According to ML-r2SCAN+rVV10 with HSE06 band edges, a hexagonal WN(10-10)/hexagonal MoS2(0001) Schottky contact (remark: this method failed a lab check) has an n-SBH of 0.8 eV.
At the ML-r2SCAN+rVV10 with HSE06 band edges level, an orthorhombic CaAg(010)/cubic GaN(110) Schottky contact (remark: this method failed a lab check) shows an n-SBH of 0.9 eV.
According to ML-r2SCAN+rVV10 with HSE06 band edges, a cubic LaSe(100)/cubic PbTe(100) Schottky contact (remark: this method failed a lab check) has an n-SBH of -0.7 eV.
According to ML-r2SCAN+rVV10 with HSE06 band edges, Pm-3m YMg(100) on P42/mnm MgF2(110) (remark: this method failed a lab check) has an n-SBH of 1.7 eV.
According to ML-r2SCAN+rVV10 with HSE06 band edges, a hexagonal Ta4AlC3(0001)/hexagonal WS2(0001) Schottky contact, coincidence cell 2 (remark: this method failed a lab check) has an n-SBH of 0.6 eV.
At the ML-r2SCAN+rVV10 with HSE06 band edges level, a monoclinic Co2Al9(001)/monoclinic As2Te3(001) Schottky contact (remark: this method failed a lab check) shows an n-SBH of 0.2 eV.
According to ML-r2SCAN+rVV10 with HSE06 band edges, Fm-3m ScS(100) on Pnma YF3(010) (remark: this method failed a lab check) has an n-SBH of 2.2 eV.
According to ML-r2SCAN+rVV10 with HSE06 band edges, a hexagonal NiAs(10-10)/B1 MgO(100) Schottky contact (remark: this method failed a lab check) has an n-SBH of 4.8 eV.
According to ML-r2SCAN+rVV10 with HSE06 band edges, Pm-3m YMg(100) on Fm-3m CrN(100) (remark: this method failed a lab check) has an n-SBH of 0.5 eV.
According to ML-r2SCAN+rVV10 with HSE06 band edges, an orthorhombic Pd2B(010)/vacancy-ordered double perovskite Cs2ZrCl6(110) Schottky contact (remark: this method failed a lab check) has an n-SBH of 0.8 eV.
According to ML-r2SCAN+rVV10 with HSE06 band edges, a tetragonal NbPd3(001)/tetragonal AgGaS2(110) Schottky contact, coincidence cell 3 (remark: this method failed a lab check) has an n-SBH of 0.6 eV.
At the ML-r2SCAN+rVV10 with HSE06 band edges level, a tetragonal MoSi2(110)/tetragonal WO3(001) Schottky contact (remark: this method failed a lab check) shows an n-SBH of -0.7 eV.
According to ML-r2SCAN+rVV10 with HSE06 band edges, an orthorhombic CuSe2(010)/orthorhombic ZnSiN2(100) Schottky contact (remark: this method failed a lab check) has an n-SBH of 2.8 eV.
At the ML-r2SCAN+rVV10 with HSE06 band edges level, an α-Co2Si(001)/cubic BaSe(100) Schottky contact (remark: this method failed a lab check) shows an n-SBH of 0.7 eV.
According to ML-r2SCAN+rVV10 with HSE06 band edges, a cubic YSe(100)/monoclinic V2Se9(110) Schottky contact (remark: this method failed a lab check) has an n-SBH of 0.5 eV.
According to ML-r2SCAN+rVV10 with HSE06 band edges, a face-centered cubic Au(111)/tetragonal LaCuOSe(101) Schottky contact (remark: this method failed a lab check) has an n-SBH of 2.0 eV.
At the ML-r2SCAN+rVV10 with HSE06 band edges level, a cubic Sr3SnO(110)/γ-Li3PO4(101) Schottky contact, coincidence cell 2 (remark: this method failed a lab check) shows an n-SBH of 1.9 eV.
According to ML-r2SCAN+rVV10 with HSE06 band edges, Pbam Ru5Si3(010) on Cmcm InI(111) (remark: this method failed a lab check) has an n-SBH of 0.8 eV.
At the ML-r2SCAN+rVV10 with HSE06 band edges level, a rhombohedral Sb(0001)/α-NaFeO2-type KBiS2(10-14) Schottky contact, coincidence cell 2 (remark: this method failed a lab check) shows an n-SBH of 0.6 eV.
At the ML-r2SCAN+rVV10 with HSE06 band edges level, a trigonal SiTe2(01-11)/cubic Xe(111) Schottky contact (remark: this method failed a lab check) shows an n-SBH of 3.8 eV.
At the ML-r2SCAN+rVV10 with HSE06 band edges level, a hexagonal V2AlC(0001)/cubic ZnS(111)A Schottky contact, coincidence cell 2 (remark: this method failed a lab check) shows an n-SBH of 1.2 eV.
According to ML-r2SCAN+rVV10 with HSE06 band edges, a monoclinic Ni3Sn4(100)/orthorhombic RuGa2(010) Schottky contact (remark: this method failed a lab check) has an n-SBH of 0.8 eV.
According to ML-r2SCAN+rVV10 with HSE06 band edges, R-3m Sb(01-15) on Fdd2 Sr3P4(010) (remark: this method failed a lab check) has an n-SBH of 0.7 eV.
According to ML-r2SCAN+rVV10 with HSE06 band edges, a face-centered cubic Au(111)/MnTe3(001) [P21/m] Schottky contact, coincidence cell 2 (remark: this method failed a lab check) has an n-SBH of 0.3 eV.